| compound | space group | theory | imaginary part of the interband dielectric function at 2 eV |
|---|---|---|---|
| IrSr5Au4 | P4/mmm | ML-r2SCAN | 8.4 |
| V12ZnCu3Ni6 | P4/mmm, No. 123 | ML-r2SCAN | 27.0 |
| Hf4As3 | I-43d, No. 220 | ML-r2SCAN | 18.6 |
| Hf2Th2Ti3N7 | P2/m | ML-r2SCAN | 7.5 |
| Y4AlCdPt6C4 | P-6m2, No. 187 | ML-r2SCAN | 12.6 |
| Mg3IrO5 | Pmmm, No. 47 | ML-r2SCAN | 0.72 |
| Al2PtSi | P42/mmc | ML-r2SCAN | 16.7 |
| PbNb5O8 | Aea2 | ML-r2SCAN | 10.6 |
| Fe2Ni3P4Pd3 | Fmmm, No. 69 | ML-r2SCAN | 19.3 |
| Cr2VO6 | Pbam | ML-r2SCAN | 3.51 |
| IrPtAl2 | Fm-3m, No. 225 | ML-r2SCAN | 8.0 |
| CaCo3Si2 | P6/mmm | ML-r2SCAN | 12.2 |
| Sr3Pd2Ir4Zn2 | P-3m1 | ML-r²SCAN+rVV10 | 18.6 |
| LaPt4Zn | F-43m, No. 216 | ML-r2SCAN | 23.0 |
| Mg4InSn2Pt2 | P-6m2 | ML-r2SCAN | 21.9 |
| Th4Ni8Ir3Pd9 | P-3, No. 147 | ML-r2SCAN | 24.3 |
| TlTa2Te4 | Imm2 | ML-r²SCAN+rVV10 | 7.5 |
| Pt9Ag17As | R3m | ML-r2SCAN | 14.9 |
| KZn10Fe3Pt5 | Cm, No. 8 | ML-r2SCAN | 19.7 |
| SrZnSn2Mo26Au2 | P4/n, No. 85 | ML-r2SCAN | 31.5 |
| Dy2PdAs2 | C2/m, No. 12 | ML-r2SCAN | 15.2 |
| Sr4Ca3Nb8Pt2Rh | P4/nmm, No. 129 | ML-r2SCAN | 16.4 |
| Hf2CoCuSn2 | P3m1, No. 156 | ML-r2SCAN | 23.3 |
| InIr4Pt4 | P1 | ML-r2SCAN | 29.8 |
| Ca2Hf2Zr2AlIn6 | Amm2 | ML-r2SCAN | 19.9 |
| Ca3Pd | Pnma | ML-r2SCAN | 6.17 |
| SrCaAg2Si2 | P-3m1, No. 164 | ML-r2SCAN | 14.4 |
| Hf2CuAg5Au2 | Pm, No. 6 | ML-r2SCAN | 17.4 |
| Mg9AlIn12BiPd12 | Cm, No. 8 | ML-r2SCAN | 13.1 |
| La8AlGa7Sn2Pd14 | R-3m, No. 166 | ML-r2SCAN | 13.6 |
| Ca6PtAg5 | Cmmm, No. 65 | ML-r2SCAN | 8.5 |
| Th3Ni4Mn2 | P-62m, No. 189 | ML-r2SCAN | 24.2 |